ML-r²SCAN predicts that Na2Y(CO3)F3 (Pbca) has a compression modulus of 61 GPa.

ML-r2SCAN+rVV10 gives cubic SrF2 (111)/orthorhombic Y3TaO7 (110) (remark: this method failed a lab check) a work of separation of 1.32 J/m2.

ML-r²SCAN predicts that the In2Ti6O (111) surface (No. 225) has an E_surf of 1.62 J/m2.

ML-r²SCAN gives the InP (110)/ZrN interface an interfacial energy of 1.48 J/m2.

ML-r²SCAN gives Ir3Pb5O14 (No. 166) a compression modulus of 147 GPa.

ML-r²SCAN predicts that MgBa4At3O12 (No. 229) has a predicted VBM–CBM gap of 0.00 eV.

ML-HSE06 + spin-orbit coupling predicts that the interface of AlAsSb (93.75% Sb) with InAs, pseudomorphic on AlSb(001) (remark: this method failed a lab check) has a ΔEc (InAs relative to AlAs0.0625Sb0.9375) of -1.44 eV.

ML-r²SCAN predicts that HfRh3 on InP(110) has an interfacial energy of 0.00 J/m2.

ML-r2SCAN+rVV10 with HSE06 band edges gives cubic KCl (110)/hexagonal WS2 (0001) a ΔEv (KCl relative to WS2) of -1.86 eV.

an ML model of a dielectric-dependent hybrid + spin-orbit coupling gives Ba0.5Ca0.5HfO3/PbHfO3 on KTa0.25Nb0.75O3(001) (remark: this method failed a lab check) a ΔEc (PbHfO3 relative to Ba0.5Ca0.5HfO3) of -1.81 eV.

ML-HSE06 + spin-orbit coupling gives In0.5625Ga0.4375As0.5Sb0.5/In0.5625Al0.4375As0.875P0.125 on InP(001) (remark: this method failed a lab check) a ΔEv (In0.5625Ga0.4375As0.5Sb0.5 relative to In0.5625Al0.4375As0.875P0.125) of 0.87 eV.

an ML model of a learned potential predicts that non-crystalline Si0.68Sr0.22Y0.1O0.938N0.528 has a mass density of 3.39 g/cm^3.

ML-r2SCAN+rVV10 predicts that amorphous La63Al20Nb17 oxide (remark: a learned potential made the glass) has an energy of formation of -3.52 eV/atom.

ML-r2SCAN with HSE06 band edges predicts that the β-Ga2O3 (010)/PdSn interface (remark: this method failed a lab check) has an n-type SBH of 0.98 eV.

ML-r2SCAN+rVV10 with HSE06 band edges gives Nb(110) on BiOCl(001) (matlockite structure) an n-type SBH of -0.09 eV.

ML-r2SCAN+rVV10 gives Rb4SF2 (No. 141) a formation energy from the elements of -2.15 eV/atom.